formula & space group & functional & predicted band gap [eV] \\
\hline
C14H20N2S2 & Pc & ML-r2SCAN+rVV10 & 3.4 \\